Surrogate-model predictions for known or invented materials.

Q: What does ML-HSE06 give for (H3O)2ThF6 in C2/c?
A: The ion-clamped dielectric constant is 2.28.

Q: What does ML-r2SCAN give for PaC₂O₂N₃ (010) in Cmcm?
A: The ionisation energy is 7.04 eV.

Task: estimate the ML model of a learned potential result for 96SiO2·4TiO2 glass.
Answer: density 2.17 g/cm3

Q: What does ML-r²SCAN+rVV10 give for NiAl(110) on top of orthorhombic perovskite-structured LaInO₃(100) (remark: this method failed a lab check)?
A: The ideal work of separation (W_sep) is 1.80 J/m².

Task: estimate the ML-r²SCAN+rVV10 with HSE06 band edges result for a hexagonal Pd₂Si(101̄0)/cubic GaSb(110) stack (remark: this method failed a lab check).
Answer: Schottky barrier Φ_n 0.52 eV

Q: What does ML-r2SCAN give for the (11-22) surface of Zr3C in P6322?
A: The work function φ is 3.33 eV.

Task: estimate the ML-HSE06 with spin–orbit coupling result for In0.1875Al0.125Ga0.6875N/Al0.5Ga0.5N on GaN(10−10) (remark: this method failed a lab check).
Answer: E_c(second layer) - E_c(first layer) 0.83 eV

Q: What does ML-r2SCAN give for a neutral O vacancy in TmNbO4 in C2/c (O-rich)?
A: The E_f is 6.16 eV.

Q: What does ML-r²SCAN+rVV10 give for Rb₂Y₂NpS₆ in C2/m?
A: The average electron effective mass is 7.1 mₑ.

Task: estimate the ML-r2SCAN result for SrAl₂GeO₆ in P2₁/c (remark: without LO-TO splitting).
Answer: maximum zone-center phonon frequency (no LO-TO splitting) 913 cm⁻¹

Task: estimate the ML-HSE06 result for GeCO3·H2O in Ama2.
Answer: estimated E_gap 5.48 eV

Task: estimate the ML-r²SCAN+rVV10 result for melt-quenched amorphous In₃₈Al₁₄Te₄₈ (remark: a learned potential made the glass).
Answer: formation energy E_f -0.32 eV/atom